# Approximate values from a learned model for possibly hypothetical materials (not first-principles results)

- C$_{22}$H$_{30}$FeO$_4$ (Pmn2$_1$, No. 31), temperature: 300: ML-r2SCAN isotropic average of the lattice thermal conductivity tensor at room temperature without isotopic disorder (phonon Boltzmann equation, r2SCAN meta-GGA) 1.39 W m⁻¹ K⁻¹
- Hg$_2$KCs$_3$H$_8$ (Amm2, No. 38): ML-r2SCAN electron effective mass m* 0.65 m_0